Learned estimates of DFT results for possibly hypothetical materials (not calculations)

According to ML-DFT (r2SCAN), CrCaTe₂O₈ (space group I-4m2) has an elastic tensor component C33 of 224 GPa.